Output of a DFT surrogate for real and hypothetical materials (not first-principles results):

ML-r2SCAN predicts that ZrCo8B4Pd (space group R3m, no. 160) has an electron spin polarisation at ε_F of -34 %. ML-r²SCAN with spin–orbit coupling gives CaZn2TeO6 (space group P-1, no. 2) a r²SCAN bandgap including SOC of 2.7 eV. ML-r2SCAN gives Cd2SnP4 (space group Pnma, no. 62) a lattice vibrational free energy at 1000 K of -375 meV per atom. ML-r²SCAN+rVV10 with HSE06 band edges gives P-3m1 TiSe2(0001) on R-3m CuFeO2(01-12) (remark: this method failed a lab check) a Schottky barrier to the valence band of 0.7 eV. ML-r²SCAN with spin–orbit coupling gives CuAl2TaN4 (space group P-3m1, no. 164) a spin-splitting parameter α of the valence band of 0.000 eV Å. ML-r²SCAN+rVV10 predicts that C2H5N4F (space group Cmc21, no. 36) has an elastic modulus c33 of 34 GPa. ML-r2SCAN predicts that Al5Sb4P (space group Pna21) has a bandgap (r2SCAN, SOC not included) of 1.4 eV. ML-r2SCAN gives La5O4 (space group P63/mmc, no. 194) a magnetic moment of 0.00 Bohr magnetons per atom. ML-r²SCAN+rVV10 with HSE06 band edges predicts that I-42d AgGaTe2(110) on P-3m1 La2O3(01-11) has a conduction band discontinuity ΔE_c (positive if higher in AgGaTe2) of -2.2 eV. ML-r2SCAN gives Hf3CoO (space group Cmcm, no. 63) a universal anisotropy factor A_U of 0.12. ML-HSE06 gives RbBiBr4 (space group Ima2, no. 46) a birefringence magnitude of 0.08. ML-r²SCAN shifted to the HSE06 gap predicts that BaCu2F6 (space group C2/m, no. 12) has a real refractive index (589 nm) of 1.5.